Q: What does ML-r²SCAN+rVV10 with HSE06 band edges give for the tetragonal GeO₂(110)/ZnSe(110) heterojunction?
A: The conduction band lineup (film measured from the substrate) is -1.16 eV.